Neural-network predictions for known or invented materials:

- hcp Er(0001)/rhombohedral TlBiTe₂(0001): ML-r²SCAN+rVV10 with HSE06 band edges (remark: this method failed a lab check; 4f levels left out) electron injection barrier -0.43 eV
- cubic MgAg(110)/hexagonal AlN(10-10), fit 2: ML-r²SCAN+rVV10 with HSE06 band edges (remark: this method failed a lab check) electron injection barrier 2.93 eV
- Fm-3m Pd(111) on I4/mmm K2UO4(001): ML-r²SCAN+rVV10 with HSE06 band edges (remark: this method failed a lab check) electron injection barrier 1.61 eV
- tetragonal Nb₄O₅(100)/orthorhombic PdS₂(001): ML-r²SCAN+rVV10 with HSE06 band edges (remark: this method failed a lab check) electron injection barrier 0.33 eV
- P63/mmc Zr3Al3C5(0001) on Fd-3m C(100): ML-r²SCAN+rVV10 with HSE06 band edges (remark: this method failed a lab check) electron injection barrier 4.52 eV
- trigonal Ti₂O(10-10)/cubic MgS(100): ML-r²SCAN+rVV10 with HSE06 band edges (remark: this method failed a lab check) electron injection barrier 0.54 eV
- hexagonal TaB₂(0001)/monoclinic ZnSiO₃(100): ML-r²SCAN+rVV10 with HSE06 band edges (remark: this method failed a lab check) electron injection barrier 1.47 eV
- I41md NbAs(001) on Fm-3m NdN(100): ML-r²SCAN+rVV10 with HSE06 band edges (remark: this method failed a lab check; 4f levels left out) electron injection barrier -0.37 eV